Output of a DFT surrogate (not first-principles results).

La3WO6(BO3) in P63, (10-11) surface, from the bulk band edges / ML-r²SCAN / ionization energy 6.48 eV
cubic Cd1 K3 O1(2 1 1) surface in Pm-3m / ML-r²SCAN / workfunction 2.00 eV
Pd(001) in contact with Nb2C(01−11) (anti-CdI2 structure) / ML-r2SCAN+rVV10 (remark: this method failed a lab check) / interfacial work of separation 4.40 J/m^2
Er3Si5 on AlN(10-10) / ML-r²SCAN / interfacial energy σ 1.33 J/m^2